| crystal | space group | case | functional | remark | result |
|---|---|---|---|---|---|
| BL SnPS3 | - | - | ML-r²SCAN+rVV10 | this method failed a lab check | work of adhesion (W_ad) 0.241 J m-2 |
| MgZn2N2 | P-3m1 | (0001) surface, from the bulk band edges | ML-HSE06 | - | VBM depth below vacuum 3.94 eV |
| amorphous As28Ge19Se53 | - | - | ML-HSE06 | a learned potential made the glass | estimated band gap excluding tail states 2.10 eV |
| PbSnO3–SrZr0.25Sn0.75O3 heterointerface, coherently strained to (001)-oriented KTaO3 | - | - | an ML model of a dielectric-dependent hybrid+SOC | this method failed a lab check | barrier height for electrons going from PbSnO3 to SrZr0.25Sn0.75O3 1.30 eV |
| crystalline NbVC2/amorphous ZrO2 interface, interfacial oxygen 2 nm⁻² | - | - | ML-r2SCAN | a learned potential made the glass; this method failed a lab check | effective workfunction Φ_eff 4.43 eV |
| Mg4W2O9 | C2/c | (20-1) surface, from the bulk band edges | ML-HSE06 | - | VBM depth below vacuum 3.96 eV |
| Ca8La4Ir5Br4Cl2 | P4mm | - | ML-r2SCAN | - | formation energy per atom -1.34 eV per atom |
| ordered Ga0.5In0.5Sb | R3m | In–Ga antisite pair, charge: 0 | ML-r²SCAN+rVV10 | - | close anti-site pair energy -0.12 eV |
| SrYCuSe3 | Cmcm | Mg on Y's site, in the growth that favours it most | ML-r²SCAN+rVV10 with HSE06 band edges | further charges may be stable | defect formation energy at mid-gap 0.06 eV |
| Y5InSnTe2Se4 | P2/m | - | ML-r2SCAN | - | incompressibility 43.0 GPa |
| cubic YN (100) on a tetragonal Sr4As2O (001) substrate | - | - | ML-r²SCAN+rVV10 | this method failed a lab check | ideal work of separation (W_sep) 0.71 J m-2 |
| amorphous Se-As-Te-S (16 at.% As, 16 at.% Te and 15 at.% S, balance Se) | - | - | ML-r²SCAN+rVV10 | a learned potential made the glass | modulus of elasticity in tension 14.2 GPa |
| LaCo4Sb2 | P42/mnm | - | ML-r2SCAN | - | estimated E_gap 0.00 eV |
| monolayer PtS2/NiSi2 (111) interface | - | - | ML-r²SCAN+rVV10 | - | unrelaxed W_sep 0.73 J m-2 |
| Ta2Ni6SbPdO24 | R3c | - | ML-HSE06 | - | estimated E_gap 0.09 eV |
| ErFeIn5 | P4/mmm | - | ML-r2SCAN | - | rigidity modulus 34.8 GPa |
| Mg2PdGa | P21/m | (201) surface | ML-r2SCAN | - | vacuum work function 3.87 eV |
| monolayer PdS2/Sb (01-12) interface | - | - | ML-r²SCAN+rVV10 | - | unrelaxed W_sep 0.36 J m-2 |
| Ca3Co/amorphous ZrO2 interface | - | - | ML-r2SCAN | a learned potential made the glass | rigid work of separation 3.18 J m-2 |
| amorphous Ga0.6Si0.4O1.24N0.31 gate dielectric on Si | - | - | ML-r²SCAN with hybrid band edges | a learned potential made the glass; this method failed a lab check | barrier height for electrons going from Si to Ga0.6Si0.4O1.24N0.31 0.43 eV |
| Sn2CO2 | P3 | - | ML-r²SCAN+rVV10 | - | estimated E_gap 0.70 eV |
| amorphous Al17.6Si12.9Lu8.6O53.1N7.9 | - | - | ML-r²SCAN+rVV10 | a learned potential made the glass | formation energy -2.98 eV per atom |
| amorphous zirconium yttrium hafnium oxide (Zr0.73Y0.15Hf0.12O1.925) | - | - | ML-r²SCAN+rVV10 | a learned potential made the glass | density ρ 5.96 g/cm^3 |
| Al0.25Ga0.75N–Mg0.125Cd0.25Zn0.625O heterointerface, coherently strained to (10−10)-oriented Al0.3125Ga0.6875N | - | - | ML-HSE06+SOC | this method failed a lab check | barrier height for electrons going from Al0.25Ga0.75N to Mg0.125Cd0.25Zn0.625O -1.01 eV |